# Neural-network predictions (not first-principles results)

With ML-r2SCAN, we obtain for BaSr2Ag3 in Cmcm a universal anisotropy index A^U of 0.242.
Calculations on Sc3TcIr2 in P-3m1 with ML-r2SCAN yield a total DOS at the Fermi energy calculated with SOC of 0.514 per eV per atom.
Calculations on Ca2AgSbSe4 in P2/m with ML-r2SCAN+rVV10 shifted to the HSE06 gap yield a Δn(589 nm) of 0.38.
Calculations on Pd8Ga2Bi in C2/m with ML-r2SCAN yield a D(E_F) of 0.405 per eV per atom.
With ML-r2SCAN, we obtain for Ba10Y2Mn6Ga6Au9 in C2/m an absorptive part of the interband relative permittivity at 1.5 eV of 19.7.
With ML-HSE06, we obtain for the (001) surface plane of BiMnGaO5 in Pbam (from the bulk band edges) an electron affinity (EA) of 3.49 eV.
Calculations on K4Mg2SnSi in P-1 with ML-r2SCAN yield a predicted lowest direct bandgap of 0.51 eV.
With ML-r2SCAN+rVV10, we obtain for the tetragonal ZrAl3(101)/tetragonal BaTiO3(110) interface, coincidence cell 2 an interface dipole Δ of 0.70 eV.